# A fitted model's guesses for known or invented materials (not simulated directly)

Q: What does ML-r²SCAN give for the (100) surface of Zn12Cd3GeTe16 (I-4m2)?
A: The γ_surf is 0.30 J m-2.

Q: What does ML-r²SCAN give for the (100) surface of Sr2GaNbO6 (Fm-3m)?
A: The γ_surf is 1.28 J m-2.

Q: What does ML-r2SCAN+rVV10 give for the (001) surface of Hf2Ba5S11 (P1)?
A: The γ_surf is 0.45 J m-2.

Q: What does ML-r2SCAN+rVV10 give for the (21-30) surface of PdSr6Sb2 (P-62m)?
A: The γ_surf is 0.60 J m-2.